Within ML-HSE06 + SOC, cesium rubidium vanadium nitride (CsRbVN3) (Immm) is found to have an effective mass of electrons of 0.96 m_e.